{"compound": "Al6AsP5", "space_group": "C2", "system": "Sn on P's site", "method": "an ML model of the study of a defect (r2SCAN+rVV10, against HSE06's band edges)", "remark": "further charges may be stable", "defect formation enthalpy at mid-gap EF under the growth conditions most favourable to the defect [eV]": 1.84}
{"compound": "Zr₂Ta₃Ge₄N₉O₆", "space_group": "P2₁", "system": "Al on the Zr site (Al_Zr)", "method": "an ML model of the study of a defect (r2SCAN, against HSE06's band edges)", "remark": "further charges may be stable", "defect formation enthalpy at mid-gap EF under the growth conditions most favourable to the defect [eV]": 1.90}